Surrogate-model predictions

hexagonal La2O3, Sn on the La site beside Si at a La site | estimated HSE06 (remark: shallow levels aren't counted) | -2/-4 ionization level above the VBM 4.84 eV
monoclinic ZrO2 (space group P21/c), single Na interstitial directly beside substitutional Hf on the Zr site | estimated HSE06 | binding energy (positive if they attract) (Hf_Zr(0) + Na_i(-1) → Hf_Zr–Na_i(-1)) 0.08 eV
monoclinic HfO2 (space group P21/c), N-on-O substitution paired with a single Hf vacancy at nearest-neighbour distance | ML-predicted HSE06 | binding energy (positive if they attract) (N_O(-1) + v_Hf(-2) → N_O–v_Hf(-3)) 1.37 eV
3C-SiC, Cr at an interstitial site next to B occupying one C site | estimated HSE06 | binding energy (positive if they attract) (Fermi level at the valence band's top) 1.9 eV
wurtzite AlN, vacant N site next to a N vacancy | ML-HSE06 | reaction energy gain for v_N(0) + v_N(0) → v_N–v_N(0) 1.03 eV
Ga2O3, Nb(i), q = +5, β-phase | ML-predicted r2SCAN | hopping barrier for long-range diffusion 1.6 eV
wurtzite ZnO, Ag on Zn's site next to interstitial Cl | ML-estimated HSE06 | defect-pair binding energy for Ag_Zn(0) + Cl_i(+1) → Ag_Zn–Cl_i(+1) 0.49 eV
alpha-Al2O3 (space group R-3c), single Si atom replacing Al paired with Fe substituting for Al at nearest-neighbour distance | ML-predicted HSE06 (remark: shallow levels aren't counted) | +1/0 thermodynamic level (from VBM) 3.72 eV